In2GeS (I-42d), (1 0 1)-oriented surface, from the bulk band edges by ML-r2SCAN → electron affinity 4.6 eV
BaSrSiS4 (P2_1/m) by ML-r2SCAN → distance to the next valence band 0.12 eV